Values estimated by a neural network (not calculations)

Compound & Symmetry & System & Theory & Result \\
\hline
YLi4O6 & Cmcm & (130) surface & ML-RPBE & E_ad of H using RPBE -1.27 eV \\
Zn2Fe5Ge & I4/mmm & (114) surface & an ML model of the study of adsorption in HSE06 (starting from r²SCAN's structures) & H adsorption energy (HSE06) -0.94 eV \\
Zn3Li4S5 & R3m & (10-11) surface & ML-RPBE & E_ad of H using RPBE 1.50 eV \\
Mo3RaTe3 & P63/m & (0001) surface & ML-RPBE & energy of adsorption of CO (GGA-RPBE) -0.40 eV \\
Al10NiLa2 & I4/mmm & (114) surface & ML-RPBE & E_ad of H using RPBE -0.33 eV \\
In2Os2Cr & R-3m & (0001) surface & ML-RPBE & E_ad of N using RPBE 0.80 eV \\
Ti27Pt8N24 & R32 & (0001) surface & an ML model of the study of adsorption in HSE06 (starting from r²SCAN's structures) & OH adsorption energy (HSE06) 0.95 eV \\
CuPt2Mn & P4/mmm & (101) surface & ML-RPBE & E_ad of O using RPBE 0.61 eV \\
SnIn2MgN4 & Pmn21 & (010) surface & ML-RPBE & E_ad of O using RPBE 1.91 eV \\
Ni3Ga & Pm-3m & (210) surface & ML-r2SCAN meta-GGA & ΔE_N* (r2SCAN) -0.20 eV \\
AlAsO4 & P3121 & (01-12) surface & an ML model of the study of adsorption in HSE06+D4 (starting from r²SCAN's structures) & E_ads of OH (HSE06+D4) 1.24 eV \\
Pt2Ru & Immm & (110) surface & ML-r2SCAN meta-GGA & r²SCAN adsorption energy of OH 0.10 eV \\
Ni7Cu3 & C2/m & (010) surface & ML-r2SCAN meta-GGA & ΔE_O* (r2SCAN) -0.16 eV \\
Nb5SiAs2 & I4/mcm & (101) surface & ML-r2SCAN meta-GGA & r²SCAN adsorption energy of H2O -1.06 eV \\
PrTlTe2O8 & P4/nnc & (100) surface & ML-RPBE & E_ad of O using RPBE 3.23 eV \\
SnNi5Nd & P63/mmc & (10-13) surface & ML-RPBE & E_ad of H using RPBE -0.75 eV \\
W4RbO12 & Im-3m & (111) surface & ML-RPBE & E_ad of N using RPBE 1.29 eV \\
ordered In0.75Al0.25Se & P3m1 & (01-11) surface & ML-r2SCAN meta-GGA & r²SCAN adsorption energy of CO -0.52 eV \\
Cu4La3Sb4 & Immm & (107) surface & ML-RPBE & E_ad of H using RPBE -0.40 eV \\
BaV2O6 (barium metavanadate) & Pbam & (010) surface & ML-RPBE & E_ad of H using RPBE -0.22 eV \\
Cu4Sn2As2Au & I-4m2 & (001) surface & ML-RPBE & energy of adsorption of OOH (GGA-RPBE) 3.89 eV \\
OsTaO4 & C2/m & (001) surface & an ML model of the study of adsorption in HSE06 (starting from r²SCAN's structures) & CO adsorption energy (HSE06) -1.70 eV \\
Ru3N & P6322 & (10-11) surface & an ML model of the study of adsorption in HSE06+D4 (starting from r²SCAN's structures) & energy change on hydrogen adsorption using the HSE06 hybrid functional with Grimme's D4 dispersion -0.97 eV \\
Ni3Zn7O2 & Cmmm & (010) surface & ML-RPBE & energy of adsorption of CH3 (GGA-RPBE) 0.90 eV \\
PtCaP & I41md & (112) surface & ML-RPBE & E_ad of N using RPBE 0.56 eV \\
AuRu3H & Pm-3m & (111) surface & ML-r2SCAN meta-GGA & ΔE_H* (r2SCAN) -0.62 eV \\
ordered Pd2In0.5Al0.5 & Pmn21 & (120) surface & an ML model of the study of adsorption in HSE06 (starting from r²SCAN's structures) & OH adsorption energy (HSE06) -0.46 eV \\
GdCa6O8 & Fm-3m & (311) surface & ML-r2SCAN meta-GGA & ΔE_O* (r2SCAN) 0.98 eV \\
Au4Pd2Ag2La18C3 & P1 & (010) surface & ML-r2SCAN meta-GGA & ΔE_H* (r2SCAN) -0.98 eV \\
Zr4SiMg2 & Cmcm & (130) surface & ML-RPBE & E_ad of H using RPBE -1.08 eV \\
WNb7Ge16 & I4/mmm & (101) surface & ML-RPBE & E_ad of H using RPBE -0.12 eV \\
CdAgPt2 & P4mm & (001) surface & ML-RPBE & E_ad of S using RPBE -0.39 eV \\